Estimates, from a fitted model

For each compound: ML-estimated modulus of compression [GPa]; ML-estimated highest phonon frequency [cm⁻¹]; ML-estimated melting temperature T_m [K]; ML-estimated formation enthalpy [eV atom⁻¹]; ML-estimated thermal conductivity [W/(m K)]
CsCoBr3: 15.8 222 807 -1.3 0.76
AlRh2 (Pnma): 211 341 1859 -0.68 20
NaAl0.6Fe0.4Si2O6: 100 1132 1430 -2.9 3.8
Er2S: 78 246 2122 -1.5 11
Ni2Mo2.98W0.02N: 340 539 1766 -0.26 10
B12 Ca1: 194 1098 2261 -0.27 41
B2 H8 Zn1: 12.9 2596 351 -0.03 2.8
Nb2 Te3: 57 260 1609 -0.55 2.1
C1 In1 W2: 218 665 2084 0.02 27
Cs1 Ge2 O6 V1: 71 928 1580 -2.2 2.6
Bi1 Er1 O3: 89 615 1686 -2.6 1.5
Ca2 Eu1 Sb2: 36.3 178 1714 -1.2 2.6
cubic Fe4 Li1 Sb12 (Im-3): 91 287 1046 -0.12 1.8
EuMo0.8W0.2O3: 159 678 1912 -2.7 3.4
Cr2GeO8: 34.6 1007 795 -1.6 4.7
Mg0.36Zn0.64S: 69 371 1673 -1.3 5.5
Fe1 Rb3 S3: 20.6 375 1018 -1.2 1.0
Al2 Er2 Pb1: 74 311 1618 -0.60 16
O12 Si1 V7: 201 811 1993 -2.6 4.0
As9 Ba5: 37.2 243 1385 -0.9 0.9
MgZr(SiO3)2: 139 1022 1899 -3.3 5.4
Y3Sc2Ga3O12: 167 741 2166 -3.3 5.6
Ge0.71Zr0.29Al2: 85 338 1227 -0.28 26
Lu2 O13 P2 Si1 Yb2: 153 1142 2044 -3.4 3.5
La1 Nd1 O6 Te1: 123 705 2119 -2.8 3.0
IrCuO3: 213 674 1398 -0.8 9
B4 Ni1: 227 1016 1688 -0.13 41
cubic Co1 Cr1 Re1 (Fm-3m): 273 302 1836 -0.01 20
Au2 Cr12 In3 O27 Rb3: 157 733 1900 -2.1 3.0
Ba2 Cr1 S6 Ta1: 54 418 1679 -1.7 0.76
orthorhombic Ga3 Pt1 Zr1 (Pnma): 129 254 1372 -0.75 11
Zn4P2O9: 73 1156 1401 -2.3 3.2